Machine-learning estimates, not calculations

compound  theory  remark  work per unit area to separate the interface into two free surfaces [J/m2]
hexagonal close-packed Os(10$\bar{1}$1) with a tetragonal Pd$_{4}$Se(100) overlayer  ML-r2SCAN+rVV10  -  4.62
orthorhombic perovskite GdGaO$_{3}$(001) with a tetragonal TaTe$_{4}$(110) overlayer  ML-r2SCAN+rVV10  this method failed a lab check: work of separation  0.36